# Learned estimates of DFT results (not calculations)

Bi4 Fe2 La3 Mo3 Ti4 [No. 44] by ML-r²SCAN -> elastic tensor component C66 45 GPa
O4 Rh2 Sr1 [No. 2] by ML-r²SCAN -> elastic tensor component C66 59 GPa
Sr4La2O [I4/mmm] by ML-r2SCAN+rVV10 -> elastic tensor component C66 15 GPa
Ag4 Er3 Sn4 [No. 71] by ML-r²SCAN -> elastic tensor component C66 56 GPa
Al1 Pt5 Th1 [No. 123] by ML-r²SCAN -> elastic tensor component C66 91 GPa
In1 La2 Te4 [No. 63] by ML-r2SCAN+rVV10 -> elastic tensor component C66 18 GPa
C18H16VN6O2S2 [P-1] by ML-r2SCAN+rVV10 -> elastic tensor component C66 7 GPa
Au6 Sb2 Sr1 [No. 123] by ML-r²SCAN -> elastic tensor component C66 1 GPa
Ir5 O1 P1 [No. 123] by ML-r²SCAN -> elastic tensor component C66 201 GPa
As2 Rb1 Rh2 [No. 139] by ML-r²SCAN -> elastic tensor component C66 74 GPa
As4 Sn2 Y3 [No. 14] by ML-r2SCAN+rVV10 -> elastic tensor component C66 44 GPa
Ca2 Co1 Pd2 [No. 71] by ML-r²SCAN -> elastic tensor component C66 41 GPa
As2 Cu1 O8 Ti2 [No. 2] by ML-r2SCAN+U -> elastic tensor component C66 36 GPa
Cs2 F8 Sb1 [No. 12] by ML-r²SCAN -> elastic tensor component C66 3 GPa
Pd2 Sr5 [No. 15] by ML-r²SCAN -> elastic tensor component C66 13 GPa
Ag1 Ca3 Fe1 [No. 11] by ML-r²SCAN -> elastic tensor component C66 17 GPa
Cu2 O8 Sr2 Ta1 Y1 [No. 123] by ML-r²SCAN -> elastic tensor component C66 109 GPa
Fe2 Ga2 Hf1 Pt2 Ti1 [No. 115] by ML-r²SCAN -> elastic tensor component C66 37 GPa
Al6 Cl4 Gd3 Tb2 Zn10 [No. 139] by ML-r²SCAN -> elastic tensor component C66 50 GPa
Mg14AuIn [P4/mmm] by ML-r²SCAN -> elastic tensor component C66 25 GPa
Cd2 Ir1 Li3 Mg3 O8 [No. 12] by ML-r²SCAN -> elastic tensor component C66 74 GPa
Fe2 In1 Ta2 Ti2 [No. 123] by ML-r²SCAN -> elastic tensor component C66 74 GPa
Bi1 Co3 La4 Pr1 Sb2 [No. 139] by ML-r²SCAN -> elastic tensor component C66 40 GPa
MgLaZn2 [Pmc21] by ML-r²SCAN -> elastic tensor component C66 34 GPa